Machine-learning estimates, not calculations

| crystal | case | method | remark | energy of the -1/-3 transition below the conduction band bottom [eV] |
|---|---|---|---|---|
| monoclinic HfO2 | nearest-neighbour configuration of the B-on-Hf substitution and an empty Hf lattice site | ML-HSE06 | shallow levels aren't counted | 3.65 |